Values estimated by a neural network for known or invented materials.

According to ML-HSE06 with spin–orbit coupling, InP/In₀.₁₈₇₅Al₀.₈₁₂₅As₀.₅Sb₀.₅ on In₀.₅Al₀.₅As₀.₃₁₂₅P₀.₆₈₇₅(110) (remark: this method failed a lab check) has a VBO (InP relative to In₀.₁₈₇₅Al₀.₈₁₂₅As₀.₅Sb₀.₅) of -0.63 eV.

At the ML-r²SCAN level, hexagonal Hf₃CsN₄ (space group P6₃/mmc, hexagonal) shows an incompressibility of 159 GPa.

According to ML-r2SCAN+D4, monoclinic GdNaI₄(10-1) (space group P2/m, monoclinic) has an E_surf of 0.12 J m⁻².

At the ML-r2SCAN with HSE06 band edges level, Hf on a SiGe(100) substrate (remark: this method failed a lab check) shows an electron Schottky barrier of 0.43 eV.

At the ML-r²SCAN level, cubic PdP₄F₁₂ (space group I-43m, cubic) shows an ε∞ (r2SCAN) of 2.19.

At the ML-HSE06 level, orthorhombic Cu₃RhSr₂O₇ (space group Pmmm, orthorhombic) shows a predicted band gap of 0.00 eV.

At the ML-r²SCAN level, the (010) surface of MgNb2Co3Bi3 (space group Cc) (from the bulk band edges) shows an ionisation energy of 4.33 eV.

At the ML-r2SCAN+rVV10 level, amorphous Hf48Ba30Ta16Y6 oxynitride with 12% N (remark: a learned potential made the glass) shows a mass density ρm of 7.53 g/cc.

At the ML-HSE06 with spin–orbit coupling level, Al0.75Ga0.25As/In0.1875Al0.8125As0.4375P0.5625 on GaAs(001) (remark: this method failed a lab check) shows a VBO (Al₀.₇₅Ga₀.₂₅As relative to In₀.₁₈₇₅Al₀.₈₁₂₅As₀.₄₃₇₅P₀.₅₆₂₅) of 0.27 eV.

At the ML-r2SCAN+rVV10 level, Cs5Sn2Sb (space group P4/mmm) shows an enthalpy of formation of -0.44 eV atom⁻¹.

According to ML-HSE06, monoclinic Eu₅O₁₀Te₂Cl₃ (space group C2/m, monoclinic) has a predicted band gap of 2.35 eV.

At the ML-r²SCAN level, the (010) surface of CaLa16Zn8Cd7O40 (space group Cc) shows an E_surf of 1.04 J m⁻².

At the ML-r²SCAN level, orthorhombic Ni₃CoFe₂(001) (space group Cmmm, orthorhombic) shows an E_surf of 2.52 J m⁻².

At the ML-PBEsol level, orthorhombic LaAs₃(010) (space group Cmcm, orthorhombic) shows an E_vac − EF of 4.71 eV.

According to ML-r2SCAN+rVV10, monoclinic CaAsAu (space group P2₁/m, monoclinic) has a plasma frequency ωp of 1.06 eV.

At the ML-r2SCAN with HSE06's shift level, amorphous Sb₃₉Se₄₄Te₁₇ (remark: a learned potential made the glass; this method failed a lab check) shows a predicted Eg (Tauc) of 1.01 eV.

According to ML-r2SCAN+rVV10, tetragonal Bi₃PbIn₄ (space group P4mm, tetragonal) has a predicted band gap of 0.00 eV.

At the ML-r²SCAN level, tetragonal Zn₇Be₅AsP₇ (space group P-4m2, tetragonal) shows an enthalpy of formation of -0.30 eV atom⁻¹.

At the ML-r²SCAN level, CrRh6Zn5 (space group Cmmm) shows a plasma frequency ωp of 3.71 eV.

At the ML-r2SCAN+rVV10 with HSE06 band edges level, tetragonal CaHI(001) grown on tetragonal Sr₄As₂O(001) shows a VBO (CaHI relative to Sr₄As₂O) of -2.87 eV.

At the ML-HSE06 with spin–orbit coupling level, Zn0.6875Cd0.3125Se/Al0.25Ga0.75As on GaAs(001) (remark: this method failed a lab check) shows a CBO (Al₀.₂₅Ga₀.₇₅As relative to Zn₀.₆₈₇₅Cd₀.₃₁₂₅Se) of 0.40 eV.

According to ML-r2SCAN with HSE06's shift, amorphous Ti₀.₈₃Te₀.₁₇O₂ (remark: a learned potential made the glass; this method failed a lab check) has a predicted Eg (Tauc) of 3.76 eV.

According to ML-r2SCAN+rVV10, the (0001) surface of Rb3Ag3Sb2 (space group R-3m) has an ionisation energy of 2.81 eV.

According to ML-r²SCAN, Pd4Ag3Zn2 (space group C2/m) has a plasma frequency ωp of 6.16 eV.

At the ML-r²SCAN level, Ta7Ge (space group Im-3m) (remark: without LO-TO splitting) shows a highest phonon wavenumber at q = 0 (without LO–TO splitting) of 198 cm-1.

According to ML-r²SCAN, LuRu2Ge (space group Pnma) has an incompressibility of 174 GPa.

According to ML-r2SCAN+rVV10, LiGaSn2Si5As2 (space group P21/m) (temperature: 300) has an average lattice thermal conductivity κL at 300 K without isotope scattering (Boltzmann transport equation, r2SCAN) of 3.8 W/mK.

At the ML-r2SCAN+rVV10 level, C15 PrMg₂(111) covered by rhombohedral Ga₂O₃(10-11), lattice match 3 (remark: this method failed a lab check) shows an interfacial work of separation of 3.27 J m⁻².

According to ML-r²SCAN, monoclinic Rh₂InLi₃O₆ (space group C2/m, monoclinic) has an incompressibility of 123 GPa.

According to ML-r2SCAN+rVV10 with HSE06 band edges, Fd-3m Si(110) on Fm-3m Li3Sb(110) has a VBO (Si relative to Li₃Sb) of -0.08 eV.

According to ML-HSE06, amorphous GaTaOxNy (Ga:Ta = 77:23, O:N = 62:38) (remark: a learned potential made the glass) has a predicted Eg including tail states of 3.36 eV.

At the ML-RPBE level, tetragonal Cr₄VGe₃(101) (space group I4/mcm, tetragonal) shows a RPBE adsorption energy of N of -0.86 eV.